Estimates, from a fitted model

Columns: ML-estimated fundamental band gap [electron volts]; ML-estimated bulk modulus [GPa]; ML-estimated high-frequency dielectric constant; ML-estimated point of fusion [kelvin]
Rb2Ni2Ru3O9 is 0.67, 79, 6.1, 1418
Fe4SiS6N6O9 is 2.79, 32.0, 3.6, 801
Ta₃KSe₂O₁₂ is 3.98, 62, 3.8, 1360
Fe₀.₉Ni₀.₁F₂ is 5.18, 100, 2.3, 1322
MoIn₂O₆ is 3.00, 164, 5.1, 1668
K₂CBr₆ is 3.62, 11.3, 3.1, 575
KS₂ (dipotassium tetrasulfide) is 2.37, 16.0, 3.8, 628
SnH₅CI₂.₈Br₀.₂N₂ is 1.58, 9.8, 4.1, 532
LaSi2ClO5 is 7.18, 83, 3.0, 1586
Al₃Sr₁₀O₁₃F₃ is 6.13, 99, 3.1, 2200
LiH₂Cl₃O₉ (No. 1) is 7.70, 18.8, 2.5, 364
Sb₀.₅As₀.₅F₃ (No. 148) is 5.09, 10.3, 2.6, 398
GaLi₃P₂ is 2.23, 48.7, 7.4, 1354
MgTi0.97Ge0.03O3 is 4.17, 164, 4.3, 1965
Zn₆Ti₃Sc₃H₅O₁₉ is 3.63, 116, 3.8, 1440
Mo₀.₁₃W₀.₈₇Se₀.₅₆S₁.₄₄ is 1.91, 58, 12, 1565
Cd₂Na₂S₃ (No. 15) is 2.68, 34.9, 4.6, 1159
In₁.₉₈Cu₀.₀₂S₂.₉₅ is 2.06, 59, 6.5, 1289
Be₃Li₃P₄IO₁₄ is 7.05, 65, 2.5, 1293
GaTbO₃ is 5.03, 188, 3.9, 2063
YbBa₂Cl₇ is 3.93, 32.4, 3.0, 1151
Pb₀.₈₄Ge₀.₁₆S is 1.28, 35.0, 11, 1045
Sn₄Sb₃Se₈I is 0.90, 31.9, 15, 867
Sn₀.₈₉₃Ge₀.₀₅₇In₀.₀₄Ga₀.₀₄Te (No. 225) is 0.31, 36.9, 34, 877
HgAg₂GeS₄ is 1.82, 55, 6.7, 1094
Ba₁.₈₅Sr₀.₁₅PO₃N is 4.49, 71, 3.4, 1690
BiErO₃ is 2.90, 89, 5.1, 1686
CsSnBr₂.₁₉Cl₀.₈₁ is 2.05, 17.9, 4.9, 687
MgLu₂Na₄GeS₈ is 3.23, 48.8, 4.6, 1316
Ni5ZnO6 (C2/m) is 3.77, 186, 4.9, 1984
MoS1.21Se0.79 (P63/mmc) is 1.74, 51, 13, 1502
GaCu₂CdS₄ is 1.97, 79, 6.4, 1357